Surrogate-model predictions

{"compound": "HfO2", "space_group": "Pca21", "system": "Sc on Hf's site next to interstitial Be", "method": "ML-HSE06", "binding energy of the complex ((Sc_Hf–Be_i)⁻ formed from Sc_Hf⁻ + Be_i⁰, positive = bound) [eV]": 0.19}
{"compound": "rutile SnO2", "system": "Cu–In complex (Cu_i–In_Sn)", "method": "ML-estimated HSE06", "remark": "shallow levels aren't counted", "(+/0) level relative to the valence band maximum [eV]": 2.07}
{"compound": "diamond cubic Si", "system": "S–Ag complex (S_Si–Ag_Si)", "method": "estimated HSE06", "remark": "shallow levels aren't counted", "(0/-) level's depth below the conduction band minimum [eV]": 0.2}
{"compound": "zinc-blende GaAs", "system": "Li–In complex (Li_Ga–In_Ga)", "method": "ML-estimated HSE06", "binding energy of the complex ((In_Ga–Li_Ga)⁻ formed from In_Ga⁰ + Li_Ga⁻, positive = bound) [eV]": 0.04}
{"compound": "fluorite CaF2", "system": "Ta–Nb complex (Ta_Ca–Nb_Ca)", "method": "ML-HSE06", "remark": "shallow levels aren't counted", "(4+/3+) level relative to the valence band maximum [eV]": 3.83}
{"compound": "α-quartz GeO2", "space_group": "No. 152", "system": "Na–In complex (Na_i–In_Ge)", "method": "estimated HSE06", "binding energy of the complex (neutral pair from neutral constituents, positive = bound) [eV]": 5.16}
{"compound": "wurtzite AlN", "space_group": "No. 186", "system": "Hf–As complex (Hf_Al–As_N)", "method": "estimated HSE06", "binding energy of the complex ((As_N–Hf_Al)²⁺ formed from As_N⁺ + Hf_Al⁺, positive = bound) [eV]": -0.45}
{"compound": "monoclinic Ga2O3", "system": "O–Zn complex (O_i–Zn_Ga)", "method": "ML-HSE06", "remark": "shallow levels aren't counted", "(+/0) level relative to the valence band maximum [eV]": 0.8}
{"compound": "zinc-blende GaP", "space_group": "No. 216", "system": "N–Mo complex (N_i–Mo_Ga)", "method": "ML-HSE06", "remark": "shallow levels aren't counted", "(+/0) level relative to the valence band maximum [eV]": 0.75}
{"compound": "cubic Y2O3", "space_group": "No. 206", "system": "As–As complex (As_O–As_O)", "method": "surrogate HSE06", "binding energy of the complex ((As_O–As_O)⁺ formed from As_O⁰ + As_O⁺, positive = bound) [eV]": 2.48}
{"compound": "hexagonal La2O3", "system": "diffusion of interstitial Si, +2 charge state", "method": "estimated r2SCAN", "migration barrier [eV]": 1.43}
{"compound": "4H-SiC", "system": "Ru–N complex (Ru_C–N_Si)", "method": "ML-HSE06", "binding energy of the complex ((N_Si–Ru_C)⁺ formed from N_Si⁰ + Ru_C⁺, positive = bound) [eV]": 3.08}
{"compound": "monoclinic ZrO2", "system": "In–C complex (In_Zr–C_O)", "method": "ML-HSE06", "remark": "shallow levels aren't counted", "(0/3-) level relative to the valence band maximum [eV]": 3.24}
{"compound": "cubic BAs", "space_group": "F-43m", "system": "Be on B's site next to Fe on B's site", "method": "surrogate HSE06", "binding energy of the complex ((Be_B–Fe_B)⁰ formed from Be_B⁻ + Fe_B⁺, positive = bound) [eV]": 0.53}
{"compound": "rhombohedral AlLaO3", "system": "diffusion of interstitial W, +1 charge state", "method": "ML-estimated r2SCAN", "migration barrier [eV]": 2.32}
{"compound": "InGaZnO4", "space_group": "P2/m", "system": "Mg on Ga's site next to Mn on Ga's site, an ordered alloy", "method": "ML-estimated HSE06", "binding energy of the complex ((Mg_Ga–Mn_Ga)⁰ formed from Mg_Ga⁻ + Mn_Ga⁺, positive = bound) [eV]": 0.52}
{"compound": "diamond-cubic C", "system": "diffusion of interstitial vanadium, +2 charge state", "method": "ML-r2SCAN", "migration barrier [eV]": 2.45}
{"compound": "ordered zinc-blende Si0.5Ge0.5", "system": "diffusion of interstitial Sr, +2 charge state", "method": "ML-estimated r2SCAN", "migration barrier [eV]": 1.62}
{"compound": "wurtzite ZnO", "space_group": "No. 186", "system": "Hf–Ca complex (Hf_Zn–Ca_Zn)", "method": "estimated HSE06", "binding energy of the complex ((Ca_Zn–Hf_Zn)²⁺ formed from Ca_Zn⁰ + Hf_Zn²⁺, positive = bound) [eV]": 0.11}
{"compound": "ordered Hf0.5Zr0.5O2", "space_group": "No. 7", "system": "Ca–Ca complex (Ca_Zr–Ca_Hf), alloy in an ordered configuration", "method": "ML-HSE06", "binding energy of the complex (neutral pair from neutral constituents, positive = bound) [eV]": 0.86}
{"compound": "cuprite Cu2O", "system": "Na–Mo complex (Na_Cu–Mo_Cu)", "method": "estimated HSE06", "remark": "shallow levels aren't counted", "(+/0) level relative to the valence band maximum [eV]": 1.6}
{"compound": "2H-MoS2", "space_group": "P63/mmc", "system": "W on Mo's site next to interstitial Fe", "method": "surrogate HSE06", "remark": "shallow levels aren't counted", "(+/0) level's depth below the conduction band minimum [eV]": 0.14}
{"compound": "wurtzite GaN", "space_group": "No. 186", "system": "Co–Cl complex (Co_i–Cl_N)", "method": "ML-predicted HSE06", "binding energy of the complex ((Cl_N–Co_i)⁺ formed from Cl_N⁰ + Co_i⁺, positive = bound) [eV]": 0.24}
{"compound": "wurtzite BeO", "system": "diffusion of interstitial Br, -1 charge state", "method": "ML-predicted r2SCAN", "migration barrier [eV]": 1.9}
{"compound": "BN", "space_group": "No. 216", "system": "Nb–C complex (Nb_B–C_B)", "method": "estimated HSE06", "remark": "shallow levels aren't counted", "(-/2-) level relative to the valence band maximum [eV]": 5.64}
{"compound": "theta-Al2O3", "space_group": "C2/m", "system": "C on Al's site next to F on O's site", "method": "ML-HSE06", "binding energy of the complex ((C_Al–F_O)⁺ formed from C_Al⁰ + F_O⁺, positive = bound) [eV]": 0.98}
{"compound": "antiferrodistortive TiSrO3", "system": "Be–Cu complex (Be_i–Cu_Sr)", "method": "surrogate HSE06", "binding energy of the complex (Fermi energy at mid-gap, positive = bound) [eV]": 0.79}
{"compound": "sphalerite (ZnS)", "system": "Nb–Ag complex (Nb_Zn–Ag_Zn)", "method": "estimated HSE06", "binding energy of the complex (Fermi energy at the conduction band edge, positive = bound) [eV]": -0.19}
{"compound": "bulk 2H-WS2", "system": "diffusion of interstitial Si, neutral", "method": "ML-r2SCAN", "migration barrier [eV]": 0.93}
{"compound": "ZB InP", "system": "Li–vacancy complex (Li_i–V_P)", "method": "ML-estimated HSE06", "binding energy of the complex (neutral pair from neutral constituents, positive = bound) [eV]": 1.06}
{"compound": "α-quartz SiO2", "system": "vacancy–Ca complex (V_O–Ca_Si)", "method": "estimated HSE06", "binding energy of the complex ((Ca_Si–V_O)⁺ formed from Ca_Si⁻ + V_O²⁺, positive = bound) [eV]": 5.05}
{"compound": "zinc-blende AlAs", "space_group": "No. 216", "system": "H–Cl complex (H_i–Cl_As)", "method": "surrogate HSE06", "remark": "shallow levels aren't counted", "(0/-) level's depth below the conduction band minimum [eV]": 0.23}